Machine-learning estimates, not calculations

When tetragonal CoSn₂(110) covered by hexagonal Tc(101̄1) is calculated with ML-estimated r²SCAN+rVV10, the work of separation is 3.5 J/m².
We ran ML-estimated r²SCAN+rVV10 on orthorhombic CaAg(010) covered by cubic ZrRu(111) and found that its work of separation is 2.49 J/m².
We ran ML-estimated r²SCAN+rVV10 on SnSe(100) (Pnma) covered by hexagonal TaSi₂(101̄1) (remark: this method failed a lab check: work of separation) and found that its work of separation is 1.14 J/m².
We ran ML-estimated r²SCAN+rVV10 on I4/mcm CoSn2(110) on Fm-3m Pd(111) and found that its work of separation is 3.08 J/m².
When hexagonal Sr(101̄0) covered by hexagonal Pt₂Ge(101̄0) is calculated with ML-estimated r²SCAN+rVV10, the work of separation is 2.79 J/m².
We ran ML-estimated r²SCAN+rVV10 on orthorhombic W₂C(111) covered by fluorite-type PtIn₂(110) and found that its work of separation is 2.87 J/m².
We ran ML-estimated r²SCAN+rVV10 on P63/mcm Nb5N6(0001) on P6/mmm YCu5(0001) and found that its work of separation is 2.7 J/m².
We ran ML-estimated r²SCAN+rVV10 on tetragonal CuAlSe₂(101) covered by CrB-type TaB(010) (remark: this method failed a lab check: work of separation) and found that its work of separation is 2.62 J/m².
We ran ML-estimated r²SCAN+rVV10 on hexagonal Ti₂GaC(0001) covered by hexagonal Pd₂Si(0001) and found that its work of separation is 4.28 J/m².
When rhombohedral CaCO₃(101̄4) covered by hexagonal Zr(0001) is calculated with ML-estimated r²SCAN+rVV10 (remark: this method failed a lab check: work of separation), the work of separation is 1.11 J/m².
We ran ML-estimated r²SCAN+rVV10 on I4/mmm In(001) on C2/m Y2Si2O7(110) (remark: this method failed a lab check: work of separation) and found that its work of separation is 0.54 J/m².
We ran ML-estimated r²SCAN+rVV10 on the Na(110)/B-terminated MgB₂(101̄4) interface (remark: this method has passed no lab check, and failed one on pairs that react) and found that its work of separation is 1.11 J/m².
We ran ML-estimated r²SCAN+rVV10 on FeB-type ZrGe(001) covered by hexagonal NbB₂(0001) and found that its work of separation is 3.96 J/m².
We ran ML-estimated r²SCAN+rVV10 on cubic V₃Si(100) covered by tetragonal Ti₅Se₄(100) and found that its work of separation is 1.87 J/m².
We ran ML-estimated r²SCAN+rVV10 on Pm-3m Ni3Ge(100) on C2/m NbTe2(10-1) and found that its work of separation is 2.2 J/m².
When P63/mmc Os(0001) on Pm-3m ErMg(100) is calculated with ML-estimated r²SCAN+rVV10, the work of separation is 3.84 J/m².
We ran ML-estimated r²SCAN+rVV10 on orthorhombic Hf₃AlN(001) covered by hexagonal AuSn(0001) and found that its work of separation is 3 J/m².
We ran ML-estimated r²SCAN+rVV10 on orthorhombic SiSe₂(110) covered by cubic FeRh(110) (remark: this method failed a lab check: work of separation) and found that its work of separation is 0.61 J/m².
We ran ML-estimated r²SCAN+rVV10 on tetragonal MoO₂(100) covered by monoclinic NbSb₂(201̄) and found that its work of separation is 0.68 J/m².
We ran ML-estimated r²SCAN+rVV10 on cubic PbTe(100) covered by hexagonal HfB₂(101̄1) (remark: this method failed a lab check: work of separation) and found that its work of separation is 1.53 J/m².
When hexagonal WS₂(0001) covered by tetragonal SrTiN₂(001) is calculated with ML-estimated r²SCAN+rVV10, the work of separation is 0.7 J/m².
When L12 ScRh₃(100) covered by CrB-type TaB(111) is calculated with ML-estimated r²SCAN+rVV10, the work of separation is 5.58 J/m².
We ran ML-estimated r²SCAN+rVV10 on rutile RuO₂(100) covered by CsCl-type LiTl(100) and found that its work of separation is 2.51 J/m².
When I4/mmm WSi2(110) on Pm-3m HoHg(111) is calculated with ML-estimated r²SCAN+rVV10, the work of separation is 2.81 J/m².